Estimated by a model fitted to DFT

When TiN(100) grown on NbP(101) is calculated with ML-predicted r²SCAN+rVV10, the separation work is 1.39 J m⁻². We ran ML-predicted r²SCAN+rVV10 on SmRh(110) grown on Fe(111) and found that its separation work is 3.43 J m⁻². We ran ML-predicted r²SCAN+rVV10 on HfS<sub>3</sub>(001) grown on NaCl(100) and found that its separation work is 0.22 J m⁻². We ran ML-predicted r²SCAN+rVV10 on P63/mmc Re(0001) on Immm Li2PdO2(001) (remark: this method failed a lab check: work of separation) and found that its separation work is 1.06 J m⁻².